NiVO(ScO4) in Pnma by ML-r2SCAN meta-GGA → hole effective mass 4.1 m_0
In0.625Ga0.375As0.875Sb0.125/Ga0.5625In0.4375As heterojunction, pseudomorphic on In0.25Al0.75As(001) by ML-HSE06 + SOC (remark: this method failed a lab check) → band offset VBM(In0.625Ga0.375As0.875Sb0.125) − VBM(In0.4375Ga0.5625As) 0.27 eV
MoO3 in Ama2 by ML-r²SCAN and r²SCAN+rVV10 → optical permittivity ε_opt 4.77
WI3 in P1 by ML-r²SCAN+U+rVV10 → conduction-band effective mass 3.0 m_0
InSbSe in Cm, substitutional F impurity at the Se site, in the growth regime where the defect forms most readily by ML-r²SCAN+rVV10 with HSE06 band edges (remark: further charges may be stable) → defect formation energy E^f for a mid-gap Fermi level 1.18 eV
C10H13BiCl2O2 in P-1 by ML-r²SCAN+rVV10 → conduction-band effective mass 4.8 m_0
Al0.875Ga0.125As0.5Sb0.5/ZnS heterojunction, pseudomorphic on GaAs(001) by ML-HSE06 + SOC (remark: this method failed a lab check) → band offset VBM(Al0.875Ga0.125As0.5Sb0.5) − VBM(ZnS) 1.73 eV
Sr5SnTe2W3O7 in Fm-3m by ML-r2SCAN meta-GGA → estimated E_g 0.30 eV
Ba2SrGe2O7 in Imm2 by ML-r2SCAN meta-GGA → hole effective mass 3.7 m_0
P63/mmc Ti3Al(10-10) on I41/amd YPO4(100), fit 2 by ML-r²SCAN+rVV10 with HSE06 band edges (remark: this method failed a lab check) → Schottky barrier Φ_n 2.52 eV
LaMnC2 in Amm2 by ML-r2SCAN meta-GGA → formation enthalpy -0.22 eV/atom
La(111) on NaF(110) (rock salt structure) by ML-r²SCAN+rVV10 (remark: this method failed a lab check) → ideal work of separation 0.80 J/m2
Ca2Ir2ZnIn3 in Cm by ML-r2SCAN meta-GGA → shear modulus G 28.4 GPa
cubic PbS(100)/tetragonal PtS(112), lattice match 2 by ML-r²SCAN+rVV10 with HSE06 band edges → band offset VBM(PbS) − VBM(PtS) 0.33 eV
Y2Au2Sn in P42/mnm by ML-r2SCAN meta-GGA → compression modulus 90 GPa
Lu3Si5 contact to AlP(001) by ML-r²SCAN with HSE06 band edges (remark: this method failed a lab check) → Schottky barrier Φ_n 0.29 eV